ML estimates for materials that may not exist (not first-principles results).

compound; space group; theory; bulk resistivity × electron mean free path [×10⁻¹⁶ Ω m²]
Zr3Ir2Au; Pmna, no. 53; ML-DFT-r2SCAN; 15.0
La6Fe3Ni2P3Pd; P4/mmm, no. 123; ML-DFT-r2SCAN; 38.7
SrPdAl; Pnma, no. 62; ML-DFT-r2SCAN; 19.3
Cr2TeS2; Immm; ML-DFT-r2SCAN; 58.8
TiNbCr4In2Ga3; F-43m, no. 216; ML-DFT-r2SCAN; 34.9
YNiAl4; Pmma, no. 51; ML-DFT-r2SCAN; 17.9
YZr6In; P4/mmm; ML-DFT-r2SCAN; 19.2
La3Pd2Au; P-3m1, no. 164; ML-DFT-r2SCAN; 12.6